Estimated by a model fitted to DFT

{"compound": "monoclinic HfO2", "system": "P on Hf's site next to Zr on Hf's site", "method": "ML-HSE06", "remark": "shallow levels aren't counted", "+1/-1 ionization level above the VBM [eV]": 4.04}
{"compound": "AlN", "system": "Hf_i [+4], wurtzite", "method": "ML-HSE06", "migration barrier [eV]": 1.86}